Estimated by a model fitted to DFT

When TaN(10-10) [P-6m2]/Al₄CO₄(010) [Cmc2₁] is calculated with ML-predicted r²SCAN+rVV10 (remark: this method failed a lab check: work of separation), the work of separation W_sep is 1.26 J/m2.

We ran ML-predicted r²SCAN+rVV10 on FePt(100) [P4/mmm]/ZrTe(11-20) [P-6m2] and found that its work of separation W_sep is 2.86 J/m2.

When MoTe₂(0001) [P6₃/mmc]/GaN(10-10) [P6₃mc] is calculated with ML-predicted r²SCAN+rVV10, the work of separation W_sep is 0.48 J/m2.

When Pm-3m TiTc(110) on P6/mmm LaZn5(11-21) is calculated with ML-predicted r²SCAN+rVV10, the work of separation W_sep is 3.06 J/m2.

We ran ML-predicted r²SCAN+rVV10 on P212121 BeO2H2(001) on R-3m RbNdSe2(10-14) and found that its work of separation W_sep is 0.66 J/m2.

When Li(100) [Im-3m]/ZnTiO₃(10-14) [R-3] is calculated with ML-predicted r²SCAN+rVV10 (remark: this method failed a lab check: work of separation), the work of separation W_sep is 1.7 J/m2.

When SrSn₂As₂(0001) [R-3m]/RbSmSe₂(0001) [R-3m] is calculated with ML-predicted r²SCAN+rVV10 (remark: this method failed a lab check: work of separation), the work of separation W_sep is 0.27 J/m2.

When Hf(0001) [P6₃/mmc]/Nb(111) [Im-3m] is calculated with ML-predicted r²SCAN+rVV10, the work of separation W_sep is 3.91 J/m2.

We ran ML-predicted r²SCAN+rVV10 on Cu₃TaSe₄(110) [P-43m]/LaGaO₃(001) [Pnma] and found that its work of separation W_sep is 0.82 J/m2.

We ran ML-predicted r²SCAN+rVV10 on Pd(100) [Fm-3m]/Ga₂Se₃(010) [Cc] (remark: this method failed a lab check: work of separation) and found that its work of separation W_sep is 1.93 J/m2.

We ran ML-predicted r²SCAN+rVV10 on P6422 TaSi2(0001) on Pbam Y4C5(010) and found that its work of separation W_sep is 3.16 J/m2.

When a film of Ta(110) on pseudobrookite-structured Ta₃N₅(110) is calculated with ML-predicted r²SCAN+rVV10 (remark: this method failed its lab check), the work of separation W_sep is 3.1 J/m2.

When GeF₂(011) [P2₁2₁2₁]/AlSb(110) [F-43m] is calculated with ML-predicted r²SCAN+rVV10, the work of separation W_sep is 0.42 J/m2.

We ran ML-predicted r²SCAN+rVV10 on P63/mmc Ru(0001) on Pnma YFeO3(110) (remark: this method failed a lab check: work of separation) and found that its work of separation W_sep is 1.7 J/m2.

We ran ML-predicted r²SCAN+rVV10 on Y₅Ge₃(10-10) [P6₃/mcm]/TaN(11-20) [P-62m] and found that its work of separation W_sep is 3.2 J/m2.

When a film of Ga(010) on scheelite-structured HfGeO₄(112) is calculated with ML-predicted r²SCAN+rVV10 (remark: this method failed a lab check: a work of adhesion's change between two substrates), the work of separation W_sep is 1.37 J/m2.

We ran ML-predicted r²SCAN+rVV10 on Pm-3m SrHg(110) on Fm-3m Ir(111) and found that its work of separation W_sep is 2.93 J/m2.

When CoPt(001) [P4/mmm]/ScTe(10-10) [P6₃/mmc] is calculated with ML-predicted r²SCAN+rVV10, the work of separation W_sep is 1.69 J/m2.

We ran ML-predicted r²SCAN+rVV10 on Ag(111) [Fm-3m]/CuBS₂(110) [I-42d] (remark: this method failed a lab check: work of separation) and found that its work of separation W_sep is 0.67 J/m2.

When TbHg(111) [Pm-3m]/BeO(0001)A [P6₃mc] is calculated with ML-predicted r²SCAN+rVV10 (remark: this method failed a lab check: work of separation), the work of separation W_sep is 2.25 J/m2.

We ran ML-predicted r²SCAN+rVV10 on HgIn(10-14) [R-3m]/Cu(111) [Fm-3m] and found that its work of separation W_sep is 1.98 J/m2.

We ran ML-predicted r²SCAN+rVV10 on Pnma Nd2S3(101) on Fm-3m MgO(100) and found that its work of separation W_sep is 0.47 J/m2.

We ran ML-predicted r²SCAN+rVV10 on MoSi₂(001) [I4/mmm]/V₃Sb(100) [Pm-3n] and found that its work of separation W_sep is 3.75 J/m2.

We ran ML-predicted r²SCAN+rVV10 on Zr₅Si₃(10-10) [P6₃/mcm]/ScAl₃(110) [Pm-3m] and found that its work of separation W_sep is 3.25 J/m2.

We ran ML-predicted r²SCAN+rVV10 on Pnma ZrPtGe(101) on P6/mmm ThNi2(0001) and found that its work of separation W_sep is 3.8 J/m2.

We ran ML-predicted r²SCAN+rVV10 on ZrPtGe(100) [Pnma]/VNi₃(001) [I4/mmm] and found that its work of separation W_sep is 4.04 J/m2.

When GeSe(001) [Pnma]/SrN₂O₆(110) [Pa-3] is calculated with ML-predicted r²SCAN+rVV10, the work of separation W_sep is 0.19 J/m2.

We ran ML-predicted r²SCAN+rVV10 on Nb₃Te(111) [Pm-3n]/DyH₂(111) [Fm-3m] and found that its work of separation W_sep is 2.23 J/m2.

We ran ML-predicted r²SCAN+rVV10 on TiGe₂(111) [Fddd]/GeSe(100) [Pnma] (remark: this method failed a lab check: work of separation) and found that its work of separation W_sep is 0.48 J/m2.

We ran ML-predicted r²SCAN+rVV10 on W₅Si₃(101) [I4/mcm]/DyH₂(110) [Fm-3m] and found that its work of separation W_sep is 2.74 J/m2.

We ran ML-predicted r²SCAN+rVV10 on Fm-3m ThSe(100) on Pm-3m CsHgF3(100) (remark: this method failed a lab check: work of separation) and found that its work of separation W_sep is 4.17 J/m2.

We ran ML-predicted r²SCAN+rVV10 on MoO₂(101) [P4₂/mnm]/TiSb₂(112) [I4/mcm] and found that its work of separation W_sep is 2.13 J/m2.